Approximate values: calculated results with some random noise added.

Here the pair binding energy (> 0 is attractive) for neutral pair from neutral constituents for the Cr–B complex ($\mathrm{Cr_{i}}$–$\mathrm{B_{Si}}$) in elemental silicon is given by approximate HSE06 as about 2.06 eV.
In the approximate r²SCAN+rVV10 with HSE06 band edges description of Cr (110) on BeAl$_2$O$_4$ (100) (olivine type), the barrier height Φ$_{Bn}$ is about 4.14 eV.
The short answer is that the approximate r2SCAN E(3+/2+) - E$_{VBM}$ for a vanadium dopant on a Si site complexed with a F dopant on a C site in 4H-carborundum is -0.08 eV.
In the approximate r²SCAN+rVV10 with HSE06 band edges description of a PtTeSe/GaS van der Waals heterostructure (remark: this method failed a lab check: barrier for holes), the ΔE$_v$ (GaS relative to PtTeSe) is about -1.07 eV.
Modelling In0.3125Al0.6875N/Al0.125Ga0.875N on GaN(0001) with approximate HSE06+SOC, one finds that the ΔE$_c$ (Al$_{0.125}$Ga$_{0.875}$N relative to In$_{0.3125}$Al$_{0.6875}$N) is 0.4 eV.
Next is TiTe$_2$ (0001) on CaMg$_2$N$_2$ (0001) (remark: this method failed a lab check: work of separation), where approximate r²SCAN+rVV10 puts the separation work at about 0.83 J/m².
When P21/m TiS3(001) on I4/mmm Ca4Bi2O(001) is treated with approximate r²SCAN+rVV10 with HSE06 band edges, the ΔE$_c$ (TiS$_3$ relative to Ca$_4$Bi$_2$O) is -1.26 eV.
System: In (101) on LiGaO$_2$ (100) (β-NaFeO2 type); functional: approximate r²SCAN+rVV10 with HSE06 band edges; barrier height Φ$_{Bn}$: about 1.82 eV.
